A fitted model's guesses for materials that may not exist (not simulated directly):

Compound; Space group; Functional; Result
Lu2Sc2Te8S11O11; Pmm2, No. 25; ML-r2SCAN; high-frequency dielectric constant 7.74
Mg3HgSe4; P-43m; ML-HSE06; high-frequency dielectric constant 5.13
CrGa2Ni2RhS8; P21/m; ML-r²SCAN+U and HSE06; high-frequency dielectric constant 9.2
SmAcBe2O5; C2, No. 5; ML-HSE06; high-frequency dielectric constant 3.87
Y2TiO5; P21/c, No. 14; ML-r²SCAN and HSE06; high-frequency dielectric constant 3.76
Al5Zn2AgS10; Cm, No. 8; ML-HSE06; high-frequency dielectric constant 4.83
Rb2CsInF6; P21/c, No. 14; ML-HSE06; high-frequency dielectric constant 2.03
CuMgSbS3; C2221, No. 20; ML-r2SCAN; clamped-ion permittivity ε_∞ computed with the r2SCAN functional 8.4
Li2UMo2O10; P-1, No. 2; ML-r²SCAN and PBEsol+U; high-frequency dielectric constant 3.42
MgCrO4; P21/c, No. 14; ML-r2SCAN; clamped-ion permittivity ε_∞ computed with the r2SCAN functional 3.39
C17H14S; P-1, No. 2; ML-HSE06; high-frequency dielectric constant 3.23
GeSiAs; R-3m, No. 166; ML-r2SCAN; clamped-ion permittivity ε_∞ computed with the r2SCAN functional 11.0
ScCrF5; Imma, No. 74; ML-r²SCAN+U and HSE06; high-frequency dielectric constant 2.10
pyrochlore AgSbO3; -; ML-r2SCAN; high-frequency dielectric constant 4.27
Ge2Nb2O7; C2/m, No. 12; ML-HSE06; high-frequency dielectric constant 4.99
CuAl3Se5; P1, No. 1; ML-HSE06; high-frequency dielectric constant 5.76